Estimates, from a fitted model

Columns: ML-estimated elastic constant C11 [GPa]; ML-estimated thermal conductivity κ [W/(m K)]; ML-estimated melting temperature T_m [K]
Rh0.04Ir0.96 | 577 134 2600
TiVMo | 255 23.8 2000
Ta0.2W0.8 | 475 119 3400
Mg9MnPt3 | 118 24.1 1200
Rh2.9184Ru0.1216Al0.88Ta0.08 | 311 17.2 1800
Zn3In2 | 87 63 510
CdSO3 | 86 1.87 980
Mg2Si0.96Ge0.04 | 121 5.6 1300
TaTiFe | 282 13.7 1800
Te2Pd0.5Pt0.5 (No. 164) | 143 19.3 1200
MnN2 | 178 15.5 1200
Mo0.96Te0.04O0.98 | 323 11.4 1800
Al0.496Ga0.304Co6.32W0.88 | 276 17.4 1500
YPtHo4 | 83 0.81 1500
ZrTa | 161 17.9 2200
RbNiI3 | 27.6 0.67 880